Machine-learning estimates, not calculations

Pm-3n Nb3Te(110) on R-3m BaSiF6(10-10) by ML-r2SCAN+rVV10 (remark: this method failed a lab check: work of separation) -> work of separation W_sep 0.41 J m-2
Sr(111) on top of LaAlO3(10−14) (rhombohedral perovskite structure) by ML-r2SCAN+rVV10 (remark: this method failed a lab check: a work of adhesion's change between two substrates) -> work of separation W_sep 1 J m-2